Estimates, from a fitted model

Columns: ML-estimated energy gap [electron-volts]; ML-estimated atomic volume [Å³ per atom]
EuMgSnSe4: 1.81, 27.9
La3Sb0.6In0.4Ge0.5S7: 2.21, 24.2
La0.91Eu0.09H3O3: 5.37, 9.92
AlZnInTe4: 1.82, 31.6
Cs2Nd3Ta7Te4O31: 3.82, 15.26
Gd4GaBiS9: 2.14, 22.4
In6Ag2Hg6Sb2S19: 1.79, 23.8
YHo0.9Pr0.1V2O8: 3.61, 13.42
Na4Mg(SnSe3)2: 1.98, 25.4
Hg1.8Mn1.2AsSe4Br: 1.92, 26.6
Al2SiPbSe6: 2.29, 25.4
LiSb3PbSe6: 0.86, 26.3
Li2MgI4: 5.02, 30.6
Cd0.99Ag0.01Te: 1.49, 33.2
Sr5Bi4Te4S7: 0.79, 29.6
Na6PBrO5: 5.04, 14.98